These calculated values have been blurred a little, so none is exact

α-Al$_2$O$_3$, Si–N complex (Si$_{\mathrm{Al}}$–N$_{\mathrm{O}}$) by approximate HSE06 (remark: N_O–Si_Al(+4) may not be converged) -> trap level E$_t$ − E$_v$ (4+/3+) 0.36 eV
m-HfO$_2$, La–La complex (La$_{\mathrm{Hf}}$–La$_{\mathrm{Hf}}$) by approximate HSE06 (remark: the host may rearrange around La_Hf–La_Hf(+1); a lower state of La_Hf–La_Hf(+1) may be missing; the host may rearrange around La_Hf(+2)) -> binding energy for Fermi level at the host's own trapped hole's level (> 0 is attractive) 0.36 eV
indium gallium zinc oxide (InGaZnO$_4$) (P2/m, #10), F–W complex (F$_{\mathrm{i}}$–W$_{\mathrm{In}}$), modeled as an ordered alloy by approximate HSE06 (remark: W_In(+3) may not be converged; F_i can rearrange into a lower defect) -> binding energy for Fermi energy at the valence band edge (> 0 is attractive) 0.33 eV
Si, Si–Bi complex (Si$_{\mathrm{i}}$–Bi$_{\mathrm{Si}}$) by approximate HSE06 -> binding energy for Fermi energy at the valence band edge (> 0 is attractive) -0.73 eV
gallium arsenide (GaAs), vacancy–C complex (V$_{\mathrm{Ga}}$–C$_{\mathrm{As}}$) by approximate HSE06 (remark: C_As–v_Ga(0) can rearrange into a lower defect; the host may rearrange around C_As–v_Ga(0); C_As–v_Ga can rearrange into a lower defect) -> trap level E$_t$ − E$_v$ (0/-) 0.12 eV
baddeleyite (ZrO$_2$), Si–La complex (Si$_{\mathrm{Zr}}$–La$_{\mathrm{Zr}}$) by approximate HSE06 -> trap level E$_t$ − E$_v$ (0/-) 0.66 eV
3C-SiC (F$\bar{4}$3m, #216), vanadium diffusing interstitially, charge state +2, unpaired electrons: 3 by approximate HSE06 (remark: If the spin changes on the way, to 1 unpaired electrons, the barrier in r2SCAN could be as low as 2.49 eV; If the spin changes on the way, to 1 unpaired electrons, the barrier in HSE06 could be as low as 2.58 eV) -> 3D migration barrier 2.84 eV